## a-Si24Sb5S71
ML-HSE06 results
remark: a learned potential made the glass
predicted band gap excluding tail states: 3.30 eV

## amorphous 47.3SiO2–21.2Al2O3–31.5MgO (mol%)
ML-HSE06 results
remark: a learned potential made the glass
predicted E_g (with band tails): 5.37 eV

## amorphous 60.1SiO2–28.7Ta2O5–11.2La2O3 (mol%)
ML-r2SCAN results
remark: a learned potential made the glass
predicted E_g (with band tails): 3.96 eV

## amorphous La52Ge48 oxynitride with 21% N
ML-r2SCAN results
remark: a learned potential made the glass
predicted E_g (with band tails): 3.13 eV

## a-Sb23Ge18As29S30
ML-HSE06 results
remark: a learned potential made the glass
predicted band gap excluding tail states: 1.66 eV

## a-As14Sb5Se49S32
ML-r²SCAN+D3 results
remark: a learned potential made the glass
predicted band gap excluding tail states: 1.64 eV

## amorphous Si39Al32Sc21La8 oxynitride with 5% N
ML-HSE06 results
remark: a learned potential made the glass
predicted E_g (with band tails): 5.01 eV

## amorphous Ge41Si21Se35S3
ML-r²SCAN+D3 results
remark: a learned potential made the glass
predicted band gap excluding tail states: 1.41 eV

## a-TiO1.106N0.596
ML-HSE06 results
remark: a learned potential made the glass
predicted E_g (with band tails): 2.66 eV

## a-Ta0.51Si0.45Y0.04O1.625N0.406
ML-HSE06 results
remark: a learned potential made the glass
predicted E_g (with band tails): 3.63 eV

## amorphous Al50La30Ta20 oxide
ML-HSE06 results
remark: a learned potential made the glass
predicted E_g (with band tails): 5.29 eV

## amorphous 40SrO–34SiO2–26MgO (mol%)
ML-HSE06 results
remark: a learned potential made the glass
predicted E_g (with band tails): 5.10 eV